A fitted model's guesses for materials that may not exist (not first-principles results).

Formula; Symmetry; Case; Functional; Remark; Result
CsAuS; Pnma; Ba dopant on a Cs site; ML-r2SCAN+rVV10 with HSE06 band edges; further charges may be stable; transition level above valence band (+1/0) 2.55 eV
YbZnH4; C2/c; -; ML-r2SCAN; -; plasma frequency 0.77 eV